Machine-learning estimates, not calculations

formula, theory, remark, work of separation [J/m²]
Pm-3m Sc3InN(110) on Pm-3m TiRu(100), estimated r2SCAN+rVV10, -, 3.15
Li(110) covered by HfIr3(100), estimated r2SCAN+rVV10, -, 3.65
Th2N2Te(101) covered by SrZn2P2(0001), estimated r2SCAN+rVV10, -, 1.07
CuZn(110)/Y-terminated YB2(11−21) stack, estimated r2SCAN+rVV10, "this method has passed no lab check, and failed one on pairs that react", 2.08
P63/mmc NiSb(10-11) on Pm-3m CsCl(110), estimated r2SCAN+rVV10, this method failed a lab check: work of separation, 0.59
Fe4N(110) covered by Fe3Al(100), estimated r2SCAN+rVV10, -, 4.54
I4/mcm CuAl2(101) on Im-3m Ra(100), estimated r2SCAN+rVV10, -, 1.4
NbRu(110) covered by InTe(100), estimated r2SCAN+rVV10, -, 2.16
HfSiO4(110) covered by TiSi(110), estimated r2SCAN+rVV10, this method failed a lab check: work of separation, 0.87
AlGaAs2(100) [zincblende (110)] covered by cubic GaN(110), estimated r2SCAN+rVV10, -, 1.69
Pt(111) on OsB2(210) (ruthenium diboride structure), estimated r2SCAN+rVV10, "this method has passed no lab check, and failed one on pairs that react", 3.92
TiO(20-1) covered by TaGe2(10-11), estimated r2SCAN+rVV10, -, 2.25
hexagonal MoTe2(0001) covered by TiRu(110), estimated r2SCAN+rVV10, this method failed a lab check: work of separation, 1.71
P-3m1 TiS2(0001) on Fm-3m NaBr(100), estimated r2SCAN+rVV10, -, 0.24
CuPd(110)/NaF(001) stack, estimated r2SCAN+rVV10, this method failed a lab check: a work of adhesion's change between two substrates, 0.48
hexagonal Co(0001) covered by TiGe2(001), estimated r2SCAN+rVV10, -, 3.83